Task: estimate the ML-r2SCANh result for Rb2TeS4 (space group P21/c).
Answer: εs 7.7

Task: estimate the ML-r2SCAN and r2SCAN+rVV10 result for Tl2TeO3 (space group C2/c).
Answer: εs 18.6

Task: estimate the ML-HSE06 result for Ca3V2As4O18 (space group Pmmn).
Answer: εs 9.8

Task: estimate the ML-r2SCAN result for tetragonal RbSb4F13 (space group I-4).
Answer: εs 16.5

Q: What does ML-r2SCAN+U and HSE06 give for Y2PtO5 (space group C2/c)?
A: The εs is 14.0.

Task: estimate the ML-r2SCAN result for triclinic EuC7H2O6·3H2O (space group P1).
Answer: εs 5.97

Q: What does ML-r2SCAN+D4 give for triclinic Bi2Sb2O5S (space group P-1)?
A: The εs is 33.7.

Task: estimate the ML-r2SCAN and r2SCAN+rVV10 result for trigonal CaAg2Te2 (space group P-3m1).
Answer: εs 13.4

Q: What does ML-r2SCAN and r2SCAN+rVV10 give for Na2Al2Cd2HgTe7 (space group P3)?
A: The εs is 11.2.

Task: estimate the ML-r2SCAN result for C11H14OS (space group P-1).
Answer: εs 3.72

Task: estimate the ML-r2SCAN result for orthorhombic Sm3AlO6 (space group Cmc21).
Answer: εs 13.7

Task: estimate the ML-r2SCAN and r2SCAN+rVV10 result for orthorhombic Hg2PBr (space group Pmma).
Answer: εs 15.5

Task: estimate the ML-HSEsol result for BeSiAs2 (space group Pna21).
Answer: εs 10.1

Task: estimate the ML-r2SCAN result for triclinic BaAg2Se2SO9 (space group P-1).
Answer: εs 8.8

Q: What does ML-r2SCAN and HSE06 give for orthorhombic Na4SrCl6 (space group Cmcm)?
A: The εs is 7.2.

Task: estimate the ML-r2SCAN and HSE06 result for rhombohedral CuGaF6 (space group R-3).
Answer: εs 6.8

Q: What does ML-r2SCAN, with HSE06's ε∞ give for cubic BeCoCr4O8 (space group F-43m)?
A: The εs is 9.2.

Task: estimate the ML-r2SCANh result for orthorhombic YAl2N3 (space group Cmc21).
Answer: εs 12.2

Q: What does ML-HSEsol give for monoclinic Ba2CePaS6 (space group P21/c)?
A: The εs is 17.1.

Task: estimate the ML-r2SCAN result for Zn2Si3SnAs2O13 (space group P21).
Answer: εs 7.3

Task: estimate the ML-r2SCANh result for orthorhombic RbNa2GaO3 (space group Pnma).
Answer: εs 9.5

Task: estimate the ML-r2SCAN result for GaNbO4 (space group R3).
Answer: εs 7.6

Task: estimate the ML-r2SCAN and r2SCAN+rVV10 result for tetragonal ThSb2S6 (space group P42/m).
Answer: εs 25.6

Task: estimate the ML-r2SCAN and r2SCAN+rVV10 result for orthorhombic RbKFe2Se4 (space group Pnnm).
Answer: εs 9.7

Task: estimate the ML-r2SCAN and r2SCAN+rVV10 result for orthorhombic LuSCl (space group Pnma).
Answer: εs 9.7

Q: What does ML-r2SCAN and HSE06 give for Rb2In(H2As2O7)2·2H2O (space group P-1)?
A: The εs is 6.24.

Q: What does ML-r2SCAN+U and HSE06 give for MnMoO4 (space group C2/m)?
A: The εs is 8.7.

Task: estimate the ML-r2SCAN+U and HSE06 result for tetragonal Ba3Fe4Ag2F21 (space group P42/mcm).
Answer: εs 9.5

Q: What does ML-r2SCAN and HSE06 give for orthorhombic chromium trioxide (CrO3) (space group Imm2)?
A: The εs is 6.7.

Task: estimate the ML-r2SCAN+U and HSE06 result for triclinic Nd4V5Si4O22 (space group P-1).
Answer: εs 18.0

Task: estimate the ML-r2SCAN+U and HSE06 result for trigonal SrCoPuO6 (space group P-31c).
Answer: εs 12.5

Q: What does ML-r2SCAN give for monoclinic lanthanum magnesium titanate (La2MgTiO6) (space group P21/c)?
A: The εs is 31.1.